{"formula": "amorphous Al66Hf23Ti11 oxide", "xc": "ML-r²SCAN with HSE06's shift", "remark": "a learned potential made the glass; this method failed a lab check", "estimated Tauc band gap [eV]": 4.36}
{"formula": "YbCl3", "sg": "P2_1/m", "xc": "ML-r²SCAN+rVV10", "remark": "without LO-TO splitting", "highest Γ-point phonon frequency [cm-1]": 275}
{"formula": "tetragonal CuGaS2(110)/tetragonal ZrSiS(001) junction", "xc": "ML-r²SCAN+rVV10", "remark": "this method failed a lab check", "work of separation per unit area [J/m^2]": 0.37}
{"formula": "BiCoHf", "sg": "F-43m", "case": "Bi interstitial (Bi(i)), in the growth that favours it most", "xc": "ML-r²SCAN+rVV10 with HSE06 band edges", "remark": "further charges may be stable", "ΔH_f (E_F = E_VBM + E_g/2) [eV]": 5.48}
{"formula": "VPt2 on CdTe(001)", "xc": "ML-r2SCAN", "interfacial energy [J/m^2]": 1.11}
{"formula": "Cmcm ZrSi2(001) on Pmmn RuB2(110), fit 3", "xc": "ML-r²SCAN+rVV10", "remark": "this method failed a lab check", "work of separation per unit area [J/m^2]": 2.99}
{"formula": "Ru2W9Ta3Hf", "sg": "I4mm", "xc": "ML-r2SCAN", "bulk modulus B_0 [GPa]": 280}
{"formula": "LaNaSiS4", "sg": "P2_1", "xc": "ML-r²SCAN+rVV10", "electron band mass [mₑ]": 1.65}
{"formula": "Hf4MoO5", "sg": "R-3m", "xc": "ML-r2SCAN", "intraband plasma frequency [eV]": 3.30}
{"formula": "HfMgSm2O6", "sg": "P2_1/c", "xc": "ML-r2SCAN", "static dielectric constant": 21.0}
{"formula": "(213)-oriented AgNi3 surface", "sg": "I4/mmm", "xc": "ML-r2SCAN", "workfunction [eV]": 4.41}
{"formula": "I impurity in Ni at T = 600 K", "xc": "ML-r2SCAN", "grain-boundary segregation free energy ΔG_seg [eV]": -1.33}
{"formula": "Sb(0001)/monolayer PtSe2", "xc": "ML-r²SCAN+rVV10", "work of adhesion W_adh for rigid separation [J/m^2]": 0.27}
{"formula": "Ba4Zr11MoO16", "sg": "P1", "xc": "ML-HSE06", "estimated energy gap [eV]": 0.00}
{"formula": "Ba2SiTe4", "sg": "P2_1/m", "xc": "ML-r²SCAN and HSE06", "high-frequency dielectric constant": 6.22}
{"formula": "amorphous Zn0.6La0.4O1.2 on GaN", "xc": "ML-r²SCAN with hybrid band edges", "remark": "a learned potential made the glass; this method failed a lab check", "ΔE_c (Zn0.6La0.4O1.2 minus GaN) [eV]": 0.48}